Machine-learning estimates, not calculations

| formula | symmetry | system | method | result |
|---|---|---|---|---|
| Hf0.5Zr0.5O2 in hafnia's polar orthorhombic form, with Hf and Zr in alternate (001) planes | - | Ta occupying one Hf site next to a single Mn interstitial | ML-HSE06 | defect-pair binding energy for Ta_Hf(+1) + Mn_i(+3) → Ta_Hf–Mn_i(+4) -0.09 eV |
| theta-Al2O3 | C2/m | complex of a Zn_Al substitution and an extra, interstitial K atom | ML-HSE06 | pair binding energy (Zn_Al(0) + K_i(+1) → Zn_Al–K_i(+1)) 0.32 eV |